Values estimated by a neural network for possibly hypothetical materials:

Q: What does ML-r2SCAN+rVV10 give for BaYAuTe2S in Cmcm?
A: The predicted bandgap is 0.94 eV.

Task: estimate the ML-r2SCAN+U result for a V_O (q = 0) center in Hg1 O6 Sn1 Ti2 in No. 38 (O-rich).
Answer: E_f 4.25 eV

Q: What does ML-r2SCAN with hybrid band edges give for the interface between Lu0.9B0.1O1.5 and GaN (remark: a learned potential made the glass; this method failed a lab check)?
A: The electron injection barrier is 1.57 eV.

Q: What does an ML model of a dielectric-dependent hybrid with spin–orbit coupling give for the KNb0.75Ta0.25O3/CaSnO3 heterojunction on LaGaO3(001) (remark: this method failed a lab check)?
A: The barrier height for holes going from KTa0.25Nb0.75O3 to CaSnO3 is 0.69 eV.

Task: estimate the ML-DFT (r2SCAN) result for Zr4BSbO13 in P312.
Answer: isotropic average of the lattice thermal conductivity tensor at 300 K without isotopic disorder (phonon Boltzmann equation, r2SCAN meta-GGA) 3.05 W m-1 K-1

Q: What does ML-r2SCAN with HSE06 band edges give for a N_S center in Mg2 S4 Si1 in No. 62 (remark: further charges may be stable)?
A: The charge-state transition level (0/-1) referenced to the VBM is 0.85 eV.

Q: What does ML-DFT (r2SCAN) give for As1 Be2 H2 Rb1 in No. 63?
A: The conduction-band effective mass is 0.56 m₀.

Q: What does ML-r2SCAN with HSE06 band edges give for the AlGaSb2 (001)–Nb3Ir interface (remark: this method failed a lab check)?
A: The ΦBn is 0.54 eV.

Task: estimate the ML-r2SCAN+rVV10 result for Pm-3m YbHg(111) on Fm-3m Ar(110) (remark: this method failed a lab check).
Answer: work of separation 0.16 J/m^2

Q: What does an ML model of a dielectric-dependent hybrid with spin–orbit coupling give for the β-Ga1.25Al0.75O3/β-Al0.75In0.5Ga0.75O3 heterojunction on β-Ga2O3(001) (remark: this method failed a lab check)?
A: The barrier height for holes going from β-Al0.75Ga1.25O3 to β-Al0.75In0.5Ga0.75O3 is -0.18 eV.

Q: What does ML-hybrid DFT (HSE06) give for As1 Cu16 K13 La2 Te19 in No. 4?
A: The predicted bandgap is 1.01 eV.

Task: estimate the ML-hybrid DFT (HSE06) result for Cl2 I1 La2 N1 in No. 12.
Answer: predicted bandgap 3.11 eV

Task: estimate the ML-DFT (r2SCAN) result for Cr1 Pt9 Ti2 in No. 123.
Answer: modulus of rigidity (G) 110 GPa

Task: estimate the ML-DFT (r2SCAN) result for Ac2 Co1 Cu1 O6 in No. 12 (at 300 K).
Answer: isotope-pure lattice thermal conductivity (LTC) 3.3 W m-1 K-1

Task: estimate the ML-HSE06 with spin–orbit coupling result for the AlSb/Al0.875In0.125P heterojunction on GaAs(110) (remark: this method failed a lab check).
Answer: barrier height for holes going from AlSb to In0.125Al0.875P 1.60 eV

Q: What does ML-DFT (r2SCAN) give for a neutral Ge vacancy in Ca2Ge in Fm-3m (Ge-rich)?
A: The E_f is 3.40 eV.

Task: estimate the ML-DFT (r2SCAN) result for Ag2 Al2 Ba1 F12 Ni1 in No. 16.
Answer: conduction-band effective mass 0.65 m₀

Q: What does ML-DFT (r2SCAN) give for Ba3 Ga9 Zn2 in No. 71?
A: The formation energy is -0.37 eV atom⁻¹.

Q: What does ML-r2SCAN with HSE06 band edges give for a H_i center in hafnium oxide (HfO2) in No. 60 (remark: further charges may be stable)?
A: The charge-state transition level (+1/0) referenced to the VBM is 4.53 eV.

Q: What does ML-DFT (r2SCAN) give for the (001) Ag2 La4 N1 surface in No. 139?
A: The WF is 2.43 eV.

Task: estimate the ML-r2SCAN+rVV10 result for the ZrNbS4 homobilayer (remark: this method failed a lab check).
Answer: work of separation 0.328 J/m^2

Task: estimate the ML-DFT (r2SCAN) result for strontium metaniobate (SrNb2O6) in No. 123.
Answer: modulus of rigidity (G) 92 GPa

Q: What does ML-r2SCAN+rVV10 give for FrP2OsS10Cl8 in P1?
A: The predicted bandgap is 0.92 eV.

Q: What does ML-r2SCAN with HSE06 band edges give for interstitial N in SrBi6O4(PO4)4 in P-1 (in the growth that favours it most) (remark: further charges may be stable)?
A: The defect formation energy E^f for a mid-gap Fermi level is 4.24 eV.